# Surrogate-model predictions for possibly hypothetical materials (not simulated directly)

Pd(111) coating on Ta2O5(110) by ML-r2SCAN+rVV10 with HSE06 band edges → Ec − EF at the interface 2.5 eV